# Learned estimates of DFT results for real and hypothetical materials (not simulated directly)

1. LiIn2Te3I (space group P63mc): ML-r2SCAN+rVV10 E_form -0.67 eV/atom
2. Ga2O3 (space group P-421c), O migration by the vacancy mechanism, charge: -2, path: the easiest: ML-r2SCAN on a learned potential's paths migration barrier 1.15 eV
3. CaMoTiO6 (space group P-421m): ML-r²SCAN predicted bandgap energy 2.36 eV
4. HfAs2(1 0 0) surface (space group Pnnm): ML-r2SCAN+rVV10 work function Φ 4.70 eV
5. Hf2Pd2AlSb (space group I-42d), interstitial hydrogen (H_i), in the growth regime where the defect forms most readily: ML-r2SCAN with HSE06 band edges (remark: further charges may be stable) formation energy with the Fermi level at midgap 1.04 eV
6. Hf2Bi (space group I4/mmm), (112) surface: ML-RPBE RPBE adsorption energy of C 0.92 eV
7. interface of Al0.5Ga0.5As with In0.3125Ga0.6875P0.9375Sb0.0625, (001) orientation, at the in-plane lattice constant of GaP: ML-HSE06+SOC (remark: this method failed a lab check) barrier height for holes going from Al0.5Ga0.5As to In0.3125Ga0.6875P0.9375Sb0.0625 -0.01 eV
8. Cs3K3W4N10 (space group I41), absolute temperature 300 K: ML-r²SCAN lattice thermal conductivity without isotope scattering 0.99 W m⁻¹ K⁻¹
9. CsK2PrSb2O6(10-10) surface (space group P-3), from the bulk band edges: ML-r2SCAN+rVV10 (remark: 4f levels left out) ionization energy 4.22 eV
10. Bi(0001) on a NaTaO3(010) substrate: ML-r2SCAN+rVV10 with HSE06 band edges Schottky barrier to the conduction band 1.12 eV
11. La6MgCd4S14 (space group P-1), absolute temperature 300 K: ML-r²SCAN lattice thermal conductivity without isotope scattering 1.10 W m⁻¹ K⁻¹
12. interface of Al0.3125Ga0.6875As with Al0.875Ga0.125As, (110) orientation, at the in-plane lattice constant of GaAs: ML-HSE06+SOC (remark: this method failed a lab check) barrier height for holes going from Al0.3125Ga0.6875As to Al0.875Ga0.125As 0.33 eV